These calculated values have been blurred a little, so none is exact

* polar orthorhombic HfO2, C_O-La_Hf complex: approximate HSE06 binding energy of the pair in charge state +1 1.23 eV
* θ-Al2O3, complex of fluorine replacing an oxygen atom and a hydrogen interstitial: approximate HSE06 binding energy (positive if they attract) (F_O(+1) + H_i(+1) → F_O–H_i(+2)) -0.61 eV
* α-quartz SiO2, C_Si-N_O complex: approximate HSE06 binding energy when E_F lies at mid-gap 0.56 eV
* 4H-SiC, B on C's site next to P on C's site: approximate HSE06 energy gain upon B_C(0) + P_C(+1) → B_C–P_C(+1) 0.16 eV